{"formula": "Pm-3m NiAl(110) on Cmcm Ca3VN3(100)", "xc": "ML-r²SCAN+rVV10 with HSE06 band edges", "remark": "this method failed a lab check", "Schottky barrier to the valence band [eV]": 0.68}
{"formula": "cubic LaRu2(110) on top of orthorhombic Bi2S3(100)", "xc": "ML-r²SCAN+rVV10 with HSE06 band edges", "remark": "this method failed a lab check", "Schottky barrier to the valence band [eV]": 1.66}
{"formula": "Pm-3m HfRu(110) on F-43m HoNiSb(110), fit 2", "xc": "ML-r²SCAN+rVV10 with HSE06 band edges", "remark": "this method failed a lab check; 4f levels left out", "Schottky barrier to the valence band [eV]": 0.21}
{"formula": "cubic YPd3(111) on top of orthorhombic Zn2SnO4(011) [spinel (111)]", "xc": "ML-r²SCAN+rVV10 with HSE06 band edges", "remark": "this method failed a lab check", "Schottky barrier to the valence band [eV]": 2.88}
{"formula": "cubic TiRu(100) on top of cubic CuI(100)", "xc": "ML-r²SCAN+rVV10 with HSE06 band edges", "remark": "this method failed a lab check", "Schottky barrier to the valence band [eV]": 0.96}
{"formula": "Fm-3m YSb(100) on F-43m CdTe(110)", "xc": "ML-r²SCAN+rVV10 with HSE06 band edges", "remark": "this method failed a lab check", "Schottky barrier to the valence band [eV]": 0.92}
{"formula": "C15 MgCu2(110) on top of triclinic In4Sn3O12(001)", "xc": "ML-r²SCAN+rVV10 with HSE06 band edges", "remark": "this method failed a lab check", "Schottky barrier to the valence band [eV]": 3.30}
{"formula": "cubic AuZn(111) on top of orthorhombic SnS(100)", "xc": "ML-r²SCAN+rVV10 with HSE06 band edges", "remark": "this method failed a lab check", "Schottky barrier to the valence band [eV]": 0.77}
{"formula": "tetragonal Cr5B3(112) on top of rhombohedral Bi2Se3(0001)", "xc": "ML-r²SCAN+rVV10 with HSE06 band edges", "remark": "this method failed a lab check", "Schottky barrier to the valence band [eV]": 0.78}
{"formula": "Pnma Ni3B(001) on I-42d CuInS2(101)", "xc": "ML-r²SCAN+rVV10 with HSE06 band edges", "remark": "this method failed a lab check", "Schottky barrier to the valence band [eV]": 0.89}
{"formula": "Fd-3m HfMo2(111) on I4/mmm La2O2Te(101)", "xc": "ML-r²SCAN+rVV10 with HSE06 band edges", "remark": "this method failed a lab check", "Schottky barrier to the valence band [eV]": 1.68}
{"formula": "MAX-phase Zr2InN(0001) on top of orthorhombic BaSiO3(001)", "xc": "ML-r²SCAN+rVV10 with HSE06 band edges", "remark": "this method failed a lab check", "Schottky barrier to the valence band [eV]": 5.49}
{"formula": "C2/m TiO(001) on R-3m Al4C3(0001)", "xc": "ML-r²SCAN+rVV10 with HSE06 band edges", "remark": "this method failed a lab check", "Schottky barrier to the valence band [eV]": 1.85}
{"formula": "hcp Os(0001) on top of InSe(0001) (P-6m2), coincidence cell 2", "xc": "ML-r²SCAN+rVV10 with HSE06 band edges", "remark": "this method failed a lab check", "Schottky barrier to the valence band [eV]": 0.98}
{"formula": "fcc Al(111) on top of cubic CaS(100)", "xc": "ML-r²SCAN+rVV10 with HSE06 band edges", "remark": "this method failed a lab check", "Schottky barrier to the valence band [eV]": 2.44}
{"formula": "Fm-3m HfC(100) on P42/mnm SnO2(100), fit 2", "xc": "ML-r²SCAN+rVV10 with HSE06 band edges", "remark": "this method failed a lab check", "Schottky barrier to the valence band [eV]": 3.14}